Rough figures, taken from calculations and perturbed at random.

Q: What is the approximate r2SCAN (VASP, relaxed) n-SBH change for S substituting for Ge in plane 2 (site 4, 2 Ge and 2 Si neighbors) at the a-Ti0.50(Si,Ge)0.50/Si0.5Ge0.5 interface, wide sample 7? A: about -0.1 eV.
Approximate r2SCAN (VASP, relaxed, spin orbit: False) predicts the n-SBH change for the Sb_Si defect at film site 8 of Si/a-Ti0.62Si0.38 interface sample 2 (coordination environment: 8 Ti, 1 Si) to be about -0.12 eV.
Applied to the Al_Si defect at film site 1 of Si/a-Ti0.50Si0.50 interface sample 6 (coordination environment: 2 Ti, 4 Si), approximate HSE06 + spin-orbit coupling gives the n-SBH change as 0.14 eV.
Using approximate HSE06 + spin-orbit coupling, we find that the n-SBH change for the Sb-for-Si substitution in layer 2 of a-Ti0.50Si0.50/Si interface sample 26 (site 2, NN: 1 Ti + 4 Si) is about -0.1 eV.
Property: n-SBH change; system: the B_Si defect at film site 7 of Si/a-Ti0.50Si0.50 interface sample 8 (coordination environment: 6 Ti, 2 Si); approximate r2SCAN (VASP, relaxed) value: about -0.09 eV.
Using approximate r2SCAN (VASP, unrelaxed), we find that the n-SBH change for the Ga-for-Si substitution in layer 2 of a-Ti0.50Si0.50/Si interface sample 7 (site 2, NN: 1 Ti + 4 Si) is 0.23 eV.
The approximate r2SCAN (VASP, relaxed) result for the n-SBH change of a substitutional antimony dopant at the a-Ti0.50(Si,Ge)0.50-on-Si0.5Ge0.5 contact (wide sample 2, atomic layer 5, Si site 1, neighbouring atoms: 1 Ge and 3 Si) is about -0.60 eV.
